compound  space group  functional  result
LaCu4Al2  I4/mmm  ML-r²SCAN  abs. cross section per particle volume (small sphere in water, 700–1350 nm) 5.14 μm²/μm³
In2SiAg2SnSe8  I-4, tetragonal  ML-r2SCAN+rVV10 shifted to the HSE06 gap  optical absorption edge at 10 μm⁻¹ (direct transitions only) 2.62 eV